Estimates from a network trained on simulations for possibly hypothetical materials (not calculations)

ML-r²SCAN run on LaAlFe2Pd6Au in No. 187 finished: stiffness coefficient c44 = 38.8 GPa
ML-r²SCAN run on Sc20Ga3Ni4 in No. 53 finished: site magnetic moment (max.) = 0.201 μB
ML-r²SCAN run on Ca3Mg2Hf7 in No. 166 finished: g(EF) = 0.79 per eV per atom
ML-r²SCAN run on SrNi2P2 in No. 139 finished: volume-normalised absorption cross-section of a small spherical particle in water over 400–700 nm = 30.1 μm²/μm³
ML-HSE run on NaRb2Tl3Cl6 in C2/m finished: estimated minimum vertical band gap in the presence of SOC = 4.29 eV
ML-r²SCAN run on Hf6Mn5Cu in Immm finished: cohesive energy per atom with spin-orbit coupling (SOC) = 4.72 eV/atom
ML-r²SCAN run on Sr3Be2Ga3 in Cmcm finished: interband contribution to ε2 at 0.5 eV = 48
ML-r²SCAN run on NaP6Se8 in No. 148 finished: energy of the lowest plasmon mode = 11.1 eV
ML-r²SCAN+rVV10 run on BaCa2Bi2 in No. 164 finished: me* along c = 0.97 mₑ
ML-r²SCAN run on Ba2ScPd3As4 in P-4m2 finished: bulk modulus −V(∂P/∂V) = 78 GPa
ML-r²SCAN shifted to the HSE06 gap run on Zn3H6Ir8Se4O12 in No. 47 finished: 589 nm refractive index = 2.96
ML-r²SCAN run on Sn4TiCu in P4/mmm finished: vt = 1.95 km s⁻¹
ML-r²SCAN+rVV10 run on Re(0001) on InTaO4(010) (wolframite structure) (remark: this method failed a lab check) finished: contact angle (CA) = 115 deg
ML-r²SCAN+rVV10 run on YHf4Se8 in No. 166 finished: interband contribution to ε2 at 0.5 eV = 10.2
ML-r²SCAN run on HgOsO4 in No. 13 finished: Weiss temperature = -105 K
ML-HSE run on BeCd7In8P8S8 in No. 1 finished: net magnetic moment μ = 0.000 μB/atom
ML-r²SCAN run on Sr4Mg3Pd2 in No. 12 finished: VLT (10 nm film) = 51.5 %
ML-r²SCAN run on Sc2PdGa12 in No. 125 finished: crystallographic density Dx = 6.48 g/cm³
ML-r²SCAN run on InPaO4 in No. 12 finished: atomization energy per atom = 6.35 eV/atom
ML-r²SCAN run on Ir4Hg5 in No. 11 finished: vibrational Helmholtz energy A_vib at 600 K = -252 meV/atom
ML-r²SCAN run on La2IrSn2 in No. 12 finished: interband contribution to ε2 at 2 eV = 15.9
ML-r²SCAN+rVV10 with HSE06 band edges run on chalcopyrite MgSnSb2, C_Sb, in the growth that favours it most (remark: further charges may be stable) finished: charge-state -1 formation energy (EF at the VB maximum) = 3.25 eV
ML-r²SCAN run on Cd2AgOsO6 in No. 146 finished: spin polarization P of the electric current = 100 %
ML-r²SCAN, against HSE06's band edges run on Ag2GeS3 in No. 36, H_i finished: ionization energy of the deepest defect level, measured from the nearer band edge = 0.433 eV